Estimated by a model fitted to DFT

| Crystal | Space group | Case | Theory | Remark | Result |
|---|---|---|---|---|---|
| 3C-SiC | - | substitutional Na on the C site paired with Sb occupying one C site at nearest-neighbour distance | estimated HSE06 | shallow levels aren't counted | E(+4/+3) − E_VBM 0.01 eV |
| wurtzite GaN | - | carbon interstitial paired with interstitial hydrogen | ML-predicted HSE06 | - | pair binding energy (C_i(-1) + H_i(+1) → C_i–H_i(0)) 2.42 eV |
| wurtzite ZnO | - | Cl on O's site next to Sc on Zn's site | estimated HSE06 | - | fixed-charge binding energy (q = +2) -0.75 eV |
| Si-I | - | Ag atom occupying a Si site next to F in place of one Si atom | estimated HSE06 | - | binding energy for Ag_Si(0) + F_Si(0) → Ag_Si–F_Si(0) 2.83 eV |
| bixbyite In2O3 | Ia-3 | Li_In-V_O complex | ML-estimated HSE06 | - | binding energy (positive if they attract) (Li_In(-1) + v_O(+2) → Li_In–v_O(+1)) 1.71 eV |
| wurtzite AlN | - | Nb at a site normally held by Al and the V_N defect on neighbouring sites | surrogate HSE06 | - | pair binding energy (Nb_Al(0) + v_N(0) → Nb_Al–v_N(0)) 2.6 eV |
| h-BN | P63/mmc | one Cr atom in an interstitial position as a nearest neighbour of Be at a site normally held by B | surrogate HSE06 | - | binding energy (Fermi level at mid-gap) 2.11 eV |
| alpha-quartz GeO2 | P3121 | C substituting for O next to Mg substituting for Ge | estimated HSE06 | - | binding energy of the +3 complex 6.4 eV |
| CoSi2 | Fm-3m | C_Si bound to a nearest-neighbour Si vacancy, fluorite-type | surrogate r2SCAN | - | migration enthalpy 2.18 eV |
| low quartz (SiO2) | - | missing O atom beside Te at an O site | surrogate HSE06 | - | binding energy of the pair in charge state +2 1.9 eV |
| β-Ga2O3 | - | C occupying one O site in the first coordination shell of As on the O sublattice | estimated HSE06 | - | charge-conserving binding energy for As_O(-1) + C_O(0) → As_O–C_O(-1) 1.56 eV |
| SnO | - | Si on interstitial sites [+4], tetragonal | ML-r2SCAN | - | long-range migration barrier 1.39 eV |
| monoclinic HfO2 | P21/c | Cd_Hf-Ta_Hf complex | ML-estimated HSE06 | shallow levels aren't counted | depth of the 0/-1 level below the CBM 4.76 eV |
| orthorhombic Si2N2O | - | phosphorus substituting for nitrogen paired with interstitial chromium | ML-estimated HSE06 | - | energy released by the reaction P_N(0) + Cr_i(+2) → P_N–Cr_i(+2) 0.68 eV |
| α-Al2O3 | R-3c | one La atom in place of a host Al atom in the first coordination shell of interstitial Cu | estimated HSE06 | shallow levels aren't counted | ε(+1/-1) above the valence band maximum 7.01 eV |
| InGaZnO4 | P2/m | 1NN complex of Ti on the Ga sublattice with substitutional W on the Zn site, an ordered alloy | ML-predicted HSE06 | shallow levels aren't counted | energy of the +3/+2 transition below the conduction band bottom 0.53 eV |
| hafnon, HfSiO4 | - | Hf vacancy beside a Nb atom occupying a Hf site | surrogate HSE06 | - | binding energy of the neutral pair 2.49 eV |
| MgO | Fm-3m | Li_Mg substitution next to zirconium at a magnesium site | ML-predicted HSE06 | - | binding energy (positive if they attract) (Li_Mg(-1) + Zr_Mg(+1) → Li_Mg–Zr_Mg(0)) 0.58 eV |
| Sc2O3 | - | I_O with a neighbouring V_O in the -1 charge state, bixbyite | estimated HSE06 | - | migration barrier 3.56 eV |
| Y3Al5O12 | - | +2 state of S(O) diffusing via V(O), garnet | ML-r2SCAN | - | hopping barrier for long-range diffusion 1.72 eV |
| zinc-blende SiGe | F-43m | Ag on Ge's site next to Mn on Ge's site, an ordered alloy | estimated HSE06 | shallow levels aren't counted | transition level above valence band (+1/0) 0.06 eV |
| HfZrO4 | Pc | Ba at a site normally held by Zr with Li occupying one Zr site as its nearest neighbour, an ordered alloy | surrogate HSE06 | - | fixed-charge binding energy for Ba_Zr(-2) + Li_Zr(-1) → Ba_Zr–Li_Zr(-3) 1.27 eV |
| InP | F-43m | Ti_i [0], zinc-blende | ML-estimated r2SCAN | - | energy barrier for diffusion (excluding formation) 1.22 eV |
| ZnTe | - | interstitially diffusing Co carrying total charge +2, zinc-blende | estimated HSE06 | - | migration barrier 0.49 eV |